Estimated by a model fitted to DFT

TbAsO4 (100) [I41/amd]/Ba2ZnAs2 (010) [Ibam] / ML-estimated r2SCAN+rVV10 / interface separation energy 0.79 J/m^2
Fm-3m Co(111) on Pm-3m HoHg(111) / ML-estimated r2SCAN+rVV10 / interface separation energy 2.93 J/m^2
LaInO3 (100) covered by TiN (001) / ML-estimated r2SCAN+rVV10 (remark: this method failed a lab check: a work of adhesion's change between two substrates) / work of interfacial separation per unit area 1.95 J/m^2
ZrB2 (10-11) [P6/mmm]/HfSiO4 (101) [I41/amd] / ML-estimated r2SCAN+rVV10 (remark: this method failed a lab check: work of separation) / interface separation energy 1.46 J/m^2
Y2C3 (110) [I-43d]/TaP (001) [I41md] / ML-estimated r2SCAN+rVV10 / interface separation energy 2.96 J/m^2
Bi2O3 (010) covered by Ni (001) / ML-estimated r2SCAN+rVV10 (remark: this method failed a lab check: a work of adhesion's change between two substrates) / work of interfacial separation per unit area 1.34 J/m^2
HfSi (210) [Pnma]/Cr3C2 (001) [Pnma] / ML-estimated r2SCAN+rVV10 / interface separation energy 3.73 J/m^2
TiC (100) [Fm-3m]/Pd13Te3 (100) [Fd-3m] / ML-estimated r2SCAN+rVV10 / interface separation energy 2.12 J/m^2